Compound & Symmetry & Theory & Absorption of a small sphere in water (400 to 700 nm) [μm²/μm³] \\
\hline
Sr2CoNi2P4Ir & P4/nmm & ML-r2SCAN & 22.0 \\
Ba₆Ga₉As₃Ir₂Pt₁₄ & Cc, no. 9 & ML-r2SCAN & 19.1 \\
Ta14WRu & Cmmm & ML-r2SCAN & 14.2 \\
Y₂TaMn & Amm2, no. 38 & ML-r2SCAN & 16.9 \\
SrBi₂Te₂Pd₆ & P6̄m2, no. 187 & ML-r2SCAN+rVV10 & 20.4 \\
LaYSc₃Rh & Amm2, no. 38 & ML-r2SCAN & 19.0 \\
HfRhCuAu & Pmmm, no. 47 & ML-r2SCAN & 9.2 \\
Zr₉C & P6₃22, no. 182 & ML-r2SCAN & 13.0 \\
LaIr₅Ge₂ & Immm, no. 71 & ML-r2SCAN & 13.8 \\
Zr6RuNi5 & Pbcm & ML-r2SCAN & 13.5 \\
La₂Rh₄Ge₃As & P3m1, no. 156 & ML-r2SCAN & 17.8 \\
ScPt₂Ga & Cmcm, no. 63 & ML-r2SCAN & 14.5 \\
TaGe2BRu3 & R3m & ML-r2SCAN & 8.59 \\
Au₃In₂Ge & Cmc2₁, no. 36 & ML-r2SCAN & 9.7 \\
AuGa & P-6m2 & ML-r2SCAN & 9.3 \\
Zn₂Ga₃Al₂ & Immm, no. 71 & ML-r2SCAN & 3.89 \\
MnAgSn4 & I4/mcm & ML-r2SCAN & 9.8 \\
ordered MgRhSi₁.₅Ge₀.₅ & Cm, no. 8 & ML-r2SCAN & 13.3 \\
Y₂PdGe₃ & P2₁/c, no. 14 & ML-r2SCAN & 13.8 \\
Hf₃Cu₄V₄ & P4̄, no. 81 & ML-r2SCAN & 13.3 \\
La₁₂InSn₃ & Pc, no. 7 & ML-r2SCAN & 17.9 \\
Pd₂PtAu₆ & C2/m, no. 12 & ML-r2SCAN & 20.5 \\
Sc₂MnC₂ & C2/m, no. 12 & ML-r2SCAN & 14.9 \\
V₂MnGa & I4/mmm, no. 139 & ML-r2SCAN & 10.4 \\
ZnFe₇Ge₇Pd₇Rh₂ & I4̄3m, no. 217 & ML-r2SCAN & 15.9 \\
La₉Al₂Ga₉Co₄Pd₁₈ & Cccm, no. 66 & ML-r2SCAN & 19.7 \\
NdCu9Sn4 & Fmmm & ML-r2SCAN & 14.2 \\
Ag₂Co₄Ge₃Sb & P4̄m2, no. 115 & ML-r2SCAN & 14.6 \\
Sr₂PtSi₃ & P6/mmm, no. 191 & ML-r2SCAN & 12.9 \\
Ca₂Tm₃ReSb & C2, no. 5 & ML-r2SCAN & 16.2 \\
Li₂Zn₃Si₂ & C2/m, no. 12 & ML-r2SCAN & 7.64 \\
AuMgSe₂ & P4/mmm, no. 123 & ML-r2SCAN & 21.7 \\